* Cs2(N3)I (space group P4/mbm): ML-r2SCAN+rVV10 shear modulus 9.1 GPa
* Ga<sub>2</sub>TeS<sub>2</sub> (space group Cc, monoclinic), C<sub>S</sub> defect: ML-r2SCAN+rVV10 with HSE06 band edges (remark: further charges may be stable) (0/−) thermodynamic transition level above the valence band edge 0.67 eV
* BaAs<sub>2</sub>Te<sub>2</sub>S<sub>6</sub> (space group P-1, triclinic): ML-r2SCAN+rVV10 formation enthalpy -0.48 eV per atom
* Y4Mg2Pd9Pb9 (space group P4/mmm): ML-PBEsol + spin-orbit coupling electrical resistivity at 300 K 44.2 micro-ohm cm
* Hf<sub>9</sub>WSe<sub>3</sub>N<sub>12</sub> (space group C2, monoclinic): ML-r²SCAN static dielectric constant κ 26.7
* cubic perovskite RbTaO<sub>3</sub>: ML-r2SCANh static dielectric constant κ 92
* RuN<sub>3</sub>F<sub>2</sub>(001) surface (space group C2/m, monoclinic): ML-r2SCAN+rVV10 ionisation energy 5.86 eV
* VS<sub>2</sub>Cl<sub>2</sub> in bilayer form: ML-r2SCAN+rVV10 (remark: this method failed a lab check) energy per unit area required to separate the layers 0.223 J/m2
* GaInP<sub>2</sub>(11-20) surface (space group R3m, rhombohedral): ML-r²SCAN ionisation energy 5.41 eV
* wurtz-stannite Ag<sub>2</sub>CdSiS<sub>4</sub>, B<sub>Si</sub> defect, at the allowed chemical potentials that minimize its formation energy: ML-r2SCAN with HSE06 band edges (remark: further charges may be stable) formation energy with the Fermi level at midgap 0.42 eV
* AgRbCdSiTe<sub>4</sub> (space group I-4, tetragonal), at 300 kelvin: ML-r2SCAN+rVV10 isotopically pure lattice thermal conductivity 0.55 W/(m K)
* Ti3Au4C2 (space group P-3m1): ML-r²SCAN plasma frequency 3.77 eV